compound; method; free energy of segregation to grain boundaries [eV]
Cu in the Au matrix (T = 900 K); ML-r2SCAN meta-GGA; -0.16
V in the Ta matrix (T = 500 K); ML-r2SCAN meta-GGA; -0.36
Hf in the Cu matrix (T = 800 K); ML-r2SCAN meta-GGA; -0.83
Sr in the Pt matrix (T = 850 K); ML-r2SCAN meta-GGA; -1.45
Tl in the Al matrix (T = 650 K); ML-r2SCAN meta-GGA; -0.75
Zn in the Al matrix (T = 400 K); ML-r2SCAN meta-GGA; -0.16
C in the Co matrix (T = 800 K); ML-r2SCAN meta-GGA; -0.65
Se in the Ni matrix (T = 500 K); ML-r2SCAN meta-GGA; -0.93
Au in the Ru matrix (T = 650 K); ML-r2SCAN meta-GGA; -0.70
Au in the Ni matrix (T = 850 K); ML-r2SCAN meta-GGA; -0.59
Hg in the Mo matrix (T = 700 K); ML-r2SCAN meta-GGA; -1.26
Sr-doped hcp-Co at 700 K; ML-r2SCAN meta-GGA; -1.85
Sb in the W matrix (T = 700 K); ML-r2SCAN meta-GGA; -1.83
F in the Ni matrix (T = 650 K); ML-r2SCAN meta-GGA; -1.45
Nb in the Co matrix (T = 800 K); ML-r2SCAN meta-GGA; -0.54
O in the Al matrix (T = 850 K); ML-r2SCAN meta-GGA; -0.30
P in the Al matrix (T = 550 K); ML-r2SCAN meta-GGA; -0.59
Sb in the Mo matrix (T = 750 K); ML-r2SCAN meta-GGA; -1.10
Sr in hcp Co at 600 K; ML-r2SCAN meta-GGA; -1.86
Ir in the Pd matrix (T = 600 K); ML-r2SCAN meta-GGA; -0.14
Ti in Pd at 600 K; ML-r2SCAN meta-GGA; -0.02
In in the Ni matrix (T = 400 K); ML-r2SCAN meta-GGA; -0.74
Bi in the Cu matrix (T = 400 K); ML-r2SCAN meta-GGA; -1.05
O in the Ta matrix (T = 500 K); ML-r2SCAN meta-GGA; -1.40